Surrogate-model predictions

{"compound": "rhombohedral B₆As (0001)/orthorhombic TlI (010) stack", "method": "surrogate r²SCAN+rVV10", "work of separation [J/m²]": 0.9}
{"compound": "cubic GaP (100)/hexagonal TlInS₂ (101̄0) stack", "method": "surrogate r²SCAN+rVV10", "work of separation [J/m²]": 0.83}
{"compound": "bcc Ta (100)/cubic InSb (100) stack", "method": "surrogate r²SCAN+rVV10", "remark": "this method failed a lab check: work of separation", "work of separation [J/m²]": 2.84}
{"compound": "F-43m GaP(111)B on Fm-3m BaF2(111)", "method": "surrogate r²SCAN+rVV10", "work of separation [J/m²]": 0.53}
{"compound": "Td-TaIrTe₄ (001)/hexagonal WN (0001) stack", "method": "surrogate r²SCAN+rVV10", "work of separation [J/m²]": 1.55}
{"compound": "fcc Th (111)/cubic Mg₂Ge (110) stack", "method": "surrogate r²SCAN+rVV10", "remark": "this method failed a lab check: work of separation", "work of separation [J/m²]": 1.74}
{"compound": "hexagonal La (0001)/tetragonal CuBSe₂ (110) stack", "method": "surrogate r²SCAN+rVV10", "remark": "this method failed a lab check: work of separation", "work of separation [J/m²]": 1.71}
{"compound": "cubic Laves phase PrPt₂ (110)/hexagonal Hf₅Ge₃ (101̄0) stack", "method": "surrogate r²SCAN+rVV10", "work of separation [J/m²]": 4.19}